ML-r²SCAN gives V3Nb8N12 (R-3m, no. 166) a shear modulus of 194 GPa. ML-r²SCAN predicts that ZnTiTaHf7Sr6N16 (R3m, no. 160) has a shear modulus of 126 GPa. ML-r²SCAN predicts that AgSiAsS4 (Imma, no. 74) has a shear modulus of 27.1 GPa. ML-r²SCAN predicts that Nb2SnSrO6 (Fm-3m, no. 225) has a shear modulus of 76 GPa. ML-r²SCAN+rVV10 predicts that AlCsTe3 (P21/c, no. 14) has a shear modulus of 5.8 GPa. ML-r²SCAN+rVV10 gives SnHgCs2S4 (P-1, no. 2) a shear modulus of 7.6 GPa. ML-r²SCAN predicts that K2RbGe2Cl7 (Fmm2, no. 42) has a shear modulus of 7.3 GPa. ML-r²SCAN+rVV10 gives TiVFe4Ge2 (R-3m) a shear modulus of 108 GPa.